Rough figures, taken from calculations and perturbed at random

[approximate HSE06 hybrid DFT] quartz (SiO2) in P3_221, No. 154, As_Si-Hf_Si associate: binding energy for neutral pair from neutral constituents (positive if bound) = 0 eV
[approximate HSE06 hybrid DFT] monoclinic HfO2 in P21/c, F on O's site next to Sr on Hf's site (remark: at or just beyond a band edge in HSE06): (1-/2-) defect level above the top of the valence band = 5.98 eV